Q: What does ML-r²SCAN with HSE06 band edges give for ZrAg deposited on ZnO(0001) (remark: this method failed a lab check)?
A: The hole injection barrier is 3.07 eV.

Q: What does ML-r2SCAN give for Co$_{4}$In [P6$_{3}$/mcm, hexagonal]?
A: The 700–1350 nm absorption cross section per volume of a sphere in water in the small-particle limit is 4.18 μm²/μm³.